Estimated by a model fitted to DFT

ML-predicted r2SCAN run on In2O3 [Ia-3], Te substituting O and migrating via a O vacancy [+2], bixbyite finished: diffusion barrier = 2.67 eV
ML-estimated r2SCAN run on SiC, diffusing Mg interstitials, q = +2, 4H finished: diffusion barrier = 2.36 eV
surrogate r2SCAN run on diamond, interstitially diffusing Zn [0] finished: kinetic barrier to long-range diffusion = 1.71 eV
estimated HSE06 run on HfSiO4, Ar atom at an interstitial site [0], zircon-type finished: energy barrier for diffusion (excluding formation) = 0.16 eV
ML-predicted HSE06 run on ZrO2, Al_Zr bound to a nearest-neighbour Zr vacancy in the -5 charge state, monoclinic finished: hopping barrier for long-range diffusion = 2.3 eV
surrogate HSE06 run on rhombohedral YOF, Ca_Y-V_Y pair in the -4 charge state finished: long-range migration barrier = 2.75 eV
estimated r2SCAN run on SnO2 [P42/mnm], Bi interstitial, q = +3, rutile finished: migration energy = 1.49 eV
ML-predicted r2SCAN run on TiO2, As substituting O and migrating via a O vacancy, q = +1, anatase finished: migration enthalpy = 2.29 eV
estimated r2SCAN run on NiSi, Ag on Ni moving with a neighbouring V_Ni, orthorhombic finished: diffusion barrier = 2.46 eV
surrogate r2SCAN run on zircon, ZrSiO4, interstitial Sn atoms carrying total charge +2 finished: migration barrier = 0.81 eV
ML-predicted r2SCAN run on wurtzite ZnO, interstitial Ti [+4] finished: long-range migration barrier = 1.47 eV
surrogate HSE06 run on wurtzite BeO, Pt interstitial [+2] finished: kinetic barrier to long-range diffusion = 1.71 eV
ML-HSE06 run on ZnSe [F-43m], As hopping via vacancies, zinc-blende, on Zn's site, paired with a vacancy of Zn, charge -2 finished: migration enthalpy = 1.78 eV
ML-HSE06 run on hexagonal La2O3, -2 state of the Nb_La-V_La pair finished: migration enthalpy = 2 eV
ML-r2SCAN run on orthorhombic YF3, diffusing Cr interstitials carrying total charge +3 finished: energy barrier for diffusion (excluding formation) = 1.88 eV
surrogate HSE06 run on zinc-blende GaAs, interstitial Nb atoms in the +2 charge state finished: migration energy = 1.9 eV
surrogate r2SCAN run on Si2N2O [Cmc21], Cu interstitial, q = -1, orthorhombic finished: activation energy for migration = 0.43 eV
surrogate r2SCAN run on Nb [Im-3m], vacancy-mediated As_Nb (V_Nb partner), bcc finished: activation energy for migration = 1.09 eV
ML-predicted r2SCAN run on Ge, P(Ge) diffusing via V(Ge) in charge state -2, diamond-cubic finished: energy barrier for diffusion (excluding formation) = 1.2 eV
ML-predicted HSE06 run on Ga2O3 [C2/m], Si_i carrying total charge +2, β-phase finished: rate-limiting migration barrier = 1 eV
estimated r2SCAN run on silicon, 0 state of W atom at an interstitial site finished: migration barrier = 1.93 eV
surrogate r2SCAN run on hcp Co, vacancy-mediated K_Co (V_Co partner) finished: activation energy for migration = 1.62 eV
ML-estimated r2SCAN run on β-Si3N4, interstitial Cr atom with charge +3 finished: diffusion barrier = 0.52 eV
ML-r2SCAN run on ZrN, Zr-site Sb with an adjacent Zr vacancy, rock-salt finished: hopping barrier for long-range diffusion = 3.41 eV
estimated HSE06 run on ZnTe [F-43m], interstitial magnesium diffusion, zinc-blende, charge +2 finished: migration barrier = 0.75 eV
ML-predicted HSE06 run on CdTe, interstitial Co in the +3 charge state, zinc-blende finished: migration enthalpy = 0.75 eV
ML-r2SCAN run on HfO2 [P21/c], tungsten migration by the interstitial mechanism, monoclinic, charge +4 finished: migration enthalpy = 2.63 eV
ML-estimated r2SCAN run on GaSb [F-43m], interstitial La diffusion, zinc-blende, charge +3 finished: migration barrier = 1.3 eV
surrogate r2SCAN run on LaAlO3 [R-3c], migration of interstitial Sb, rhombohedral, charge -1 finished: kinetic barrier to long-range diffusion = 0.87 eV
ML-predicted r2SCAN run on zinc-blende ZnS, Ti_int [+4] finished: migration barrier = 1.79 eV
surrogate r2SCAN run on bixbyite Y2O3, Cl_O–V_O pair carrying total charge +3 finished: diffusion barrier = 1.83 eV
ML-r2SCAN run on Sc2O3 [Ia-3], Sb migration by the interstitial mechanism, bixbyite, charge +3 finished: migration barrier = 1.83 eV